A fitted model's guesses for known or invented materials (not calculations).

Q: What does ML-r2SCAN+rVV10 give for the Cu(001)–Mo<sub>2</sub>N(101) (anti-anatase type) interface (remark: this method failed a lab check)?
A: The reversible work per unit area to separate the interface into two free surfaces is 2.96 J m-2.

Task: estimate the ML-r2SCAN+rVV10 result for Re(0001) on PdCoO2(01−12) (delafossite structure) (remark: this method failed a lab check).
Answer: reversible work per unit area to separate the interface into two free surfaces 2.86 J m-2